Estimates, from a fitted model

# ML-estimated thermal conductivity λ [W/(m K)]
Ag$_{2}$SiS$_{3}$ (Cmc2$_{1}$) | 0.27
MnSe$_{0.6}$O$_{1.4}$ | 2.5
BaKF3 | 2.4
Cd2Ge | 12
CrFe10V2 (I4/mmm) | 13
Sr$_{3}$Ni$_{0.25}$Al$_{1.75}$ | 0.8
RhC$_{0.784}$Ge$_{0.196}$ | 15
CsPS$_{2}$ (R$\bar{3}$m) | 1.0